Approximate values from a learned model (not first-principles results)

Crystal	Space group	Functional	Estimated band gap [eV]
Ba2Pt3Sb4Sn	P-4m2, #115	ML-r2SCAN+rVV10	0.00